Task: estimate the ML model of a dielectric-dependent hybrid + spin-orbit coupling result for β-In0.5Ga1.5O3/β-In0.25Ga1.75O3 on β-Ga2O3(010) (remark: this method failed a lab check).
Answer: electron barrier from the first layer into the second 0.3 eV

Task: estimate the ML-r²SCAN with HSE06 band edges result for Ta2B/AlGaN2(0001) (remark: this method failed a lab check).
Answer: electron barrier 1.1 eV